monoclinic PH<sub>4</sub>BeF<sub>3</sub> (P2<sub>1</sub>/c)
functional: ML-r2SCAN+rVV10 and r2SCAN
electron effective mass including polaronic renormalisation: 2.62 m₀

hexagonal K<sub>2</sub>GeSi<sub>3</sub>O<sub>9</sub> (P6<sub>3</sub>/m)
functional: ML-r²SCAN
electron effective mass including polaronic renormalisation: 0.79 m₀

FrAl(SO4)2 (P-3)
functional: ML-r²SCAN
electron effective mass including polaronic renormalisation: 1.02 m₀

orthorhombic Hg<sub>2</sub>Sn<sub>4</sub>In<sub>2</sub>Mg<sub>2</sub>Ca<sub>3</sub>As<sub>12</sub> (Imm2)
functional: ML-r2SCAN+rVV10 and r2SCAN
electron effective mass including polaronic renormalisation: 0.084 m₀

monoclinic YSbO<sub>4</sub> (C2/m)
functional: ML-r²SCAN
electron effective mass including polaronic renormalisation: 0.68 m₀

tetragonal Ca<sub>2</sub>NaIO<sub>6</sub> (P4<sub>2</sub>22)
functional: ML-r²SCAN
electron effective mass including polaronic renormalisation: 1.11 m₀

monoclinic HfPbTl<sub>2</sub>S<sub>4</sub> (C2/c)
functional: ML-r2SCAN+rVV10 and r2SCAN
electron effective mass including polaronic renormalisation: 0.355 m₀

GdZnSeI5Br2 (R-3m)
functional: ML-r2SCAN+rVV10 and r2SCAN
electron effective mass including polaronic renormalisation: 1.82 m₀

monoclinic Y<sub>2</sub>LaCs<sub>3</sub>Ge<sub>3</sub>S<sub>12</sub> (Cc)
functional: ML-r2SCAN+rVV10 and r2SCAN
electron effective mass including polaronic renormalisation: 2.61 m₀

cubic Y<sub>2</sub>CaO<sub>4</sub> (Fd-3m)
functional: ML-r²SCAN
electron effective mass including polaronic renormalisation: 0.86 m₀

Ba2DyTaO6 (I4/m)
functional: ML-r²SCAN
electron effective mass including polaronic renormalisation: 1.33 m₀

orthorhombic IrSI (Pnma)
functional: ML-r2SCAN+rVV10 and r2SCAN
electron effective mass including polaronic renormalisation: 0.65 m₀

SrSnSiS4 (P21/m)
functional: ML-r2SCAN+rVV10 and r2SCAN
electron effective mass including polaronic renormalisation: 1.27 m₀

SrAg₂SnTeS₃ (P1, no. 1)
functional: ML-r²SCAN
electron effective mass including polaronic renormalisation: 0.376 m₀

monoclinic Al<sub>4</sub>LiNa<sub>8</sub>Cs<sub>3</sub>F<sub>24</sub> (P2<sub>1</sub>/c)
functional: ML-r²SCAN
electron effective mass including polaronic renormalisation: 1.95 m₀

MgSi2B12 (Pbam)
functional: ML-r²SCAN
electron effective mass including polaronic renormalisation: 0.58 m₀

monoclinic AlNa<sub>2</sub>Te<sub>3</sub> (Cc)
functional: ML-r2SCAN+rVV10 and r2SCAN
electron effective mass including polaronic renormalisation: 1.05 m₀

orthorhombic SbSeCl (Pnma)
functional: ML-r2SCAN+rVV10 and r2SCAN
electron effective mass including polaronic renormalisation: 0.66 m₀

tetragonal In<sub>3</sub>AgP<sub>2</sub>S<sub>2</sub> (P-4m2)
functional: ML-r2SCAN+rVV10 and r2SCAN
electron effective mass including polaronic renormalisation: 0.089 m₀

monoclinic Sc<sub>2</sub>CeCs<sub>2</sub>Se<sub>6</sub> (C2/m)
functional: ML-r²SCAN
electron effective mass including polaronic renormalisation: 7.6 m₀

tetragonal Ni<sub>3</sub>O<sub>4</sub> (P4<sub>2</sub>/mbc)
functional: ML-r²SCAN
electron effective mass including polaronic renormalisation: 1.05 m₀

monoclinic Si<sub>4</sub>NiPt<sub>3</sub>Se<sub>4</sub>S<sub>8</sub> (P2<sub>1</sub>/c)
functional: ML-r2SCAN+rVV10 and r2SCAN
electron effective mass including polaronic renormalisation: 1.17 m₀

SrAg2SnSeS3 (P1)
functional: ML-r²SCAN
electron effective mass including polaronic renormalisation: 0.320 m₀

trigonal Mo<sub>4</sub>Fe<sub>4</sub>Se<sub>4</sub>S<sub>9</sub>O<sub>3</sub> (P3m1)
functional: ML-r2SCAN+rVV10 and r2SCAN
electron effective mass including polaronic renormalisation: 1.51 m₀